Surrogate-model predictions

monoclinic hafnia (space group P21/c, #14), Sn-for-Hf substitution adjacent to a Te-for-O substitution
functional: surrogate hybrid DFT (HSE06)
remark: shallow levels aren't counted
transition level above valence band (+6/+4): 0.84 eV

wurtzite gallium(III) nitride, N vacancy adjacent to a vanadium interstitial defect
functional: estimated hybrid DFT (HSE06)
remark: shallow levels aren't counted
transition level above valence band (+4/+3): 0.37 eV

4H-silicon carbide, Mg-for-Si substitution adjacent to Si on the C site
functional: ML-estimated hybrid DFT (HSE06)
remark: shallow levels aren't counted
transition level above valence band (+5/+3): 0.1 eV